According to ML-DFT-HSE06, a vacancy on the nitrogen sublattice (V_N) in trigonal B₃C₂N₅ (space group No. 156) (remark: further charges may be stable) has a trap level Et − Ev (+1/0) of 1.13 eV. According to ML-DD-RSH-CAM, interstitial hydrogen (Hᵢ) in trigonal BaCd₂N₂ (barium cadmium nitride) (space group No. 164) (remark: further charges may be stable) has a trap level Et − Ev (+1/0) of 1.05 eV. According to ML-r2SCAN+rVV10 with HSE06 band edges, Se on Te's site in Ra2TeSe (space group I4/mcm) (remark: further charges may be stable) has a trap level Et − Ev (+1/0) of 0.01 eV. At the ML-r2SCAN with HSE06 band edges level, a silver antisite on the iron site (Ag_Fe) in trigonal Cr₂FeAg₄BO₈ (space group No. 164) (remark: further charges may be stable) shows a trap level Et − Ev (+1/0) of 0.58 eV.